Estimates, from a fitted model

# ML-estimated bandgap [electron volts]
K6Mo10O33 [P-1] 3.48
SmInS3 1.65
As0.97P0.03I3 2.40
Bi1.988Mg0.012Se3 0.33
Rb3Pr3Sb4Se16 1.37
Ba2MgAs2 1.18
Rb3.8K0.2O6 2.06
YbRbSO6 [P2_12_12_1] 3.40
Bi0.99In0.01O2 2.09
Cs2Mn2O3 2.75
Cs0.92K0.08Sb2S4 2.01
SrTi0.6Zr0.4O3 3.34
IO2F 4.05
Al2Ag3BiTe6 0.80
Cd3Bi2O2F8 [C2/m] 4.19
Rb2AgAlCl6 4.86
KLaTa2O7 3.87
AgLiAs2S4 2.17
Tb3InS6 1.96
HfTl8Si2SeS9 1.91
Li0.67Co0.8Zn0.2O2 1.03
ZnIr2Se4 1.08
CrGe4PbO10 3.07
CsCa0.98Tm0.02Cl2.7Br0.3 7.71